Estimated by a model fitted to DFT

Calculations on a hexagonal Co(0001)/rhombohedral SbI₃(0001) stack with ML-estimated r2SCAN+rVV10 (remark: this method failed a lab check: work of separation) yield a work of separation (WoS) of 0.91 J/m².

Calculations on Pm-3m ErMg(111) on P63/mmc Ta3AlC2(0001) with ML-estimated r2SCAN+rVV10 yield a work of separation (WoS) of 3.69 J/m².